Estimates for ideal, clean interfaces

## film of rhombohedral BaTiF6(01-12) on rhombohedral RbYS2(11-20)
ML-predicted r²SCAN+rVV10 results
ideal work of separation: 0.6 J m-2

## CoAl(110)/rock salt-structured ZrC(110) interface
ML-predicted r²SCAN+rVV10 results
remark: this method has passed no lab check, and failed one on pairs that react
ideal work of separation: 3.8 J m-2

## V(110) on PtCoO2(11−20) (delafossite structure)
ML-predicted r²SCAN+rVV10 results
remark: this method has passed no lab check, and failed one on pairs that react
ideal work of separation: 4.7 J m-2

## film of cubic ScPd3(100) on tetragonal CuMnAs(001)
ML-predicted r²SCAN+rVV10 results
ideal work of separation: 4.1 J m-2

## P63/mmc Lu(10-11) on Fm-3m MgO(100)
ML-predicted r²SCAN+rVV10 results
remark: this method failed a lab check: work of separation
ideal work of separation: 0.9 J m-2

## I-42d AgGaSe2(101) on P42/nmc HgI2(001)
ML-predicted r²SCAN+rVV10 results
ideal work of separation: 0.2 J m-2

## film of C15 NdPt2(100) on hexagonal ScB2(0001)
ML-predicted r²SCAN+rVV10 results
ideal work of separation: 4.2 J m-2

## film of monoclinic HfTe3(001) on tetragonal NbP(001)
ML-predicted r²SCAN+rVV10 results
ideal work of separation: 2.5 J m-2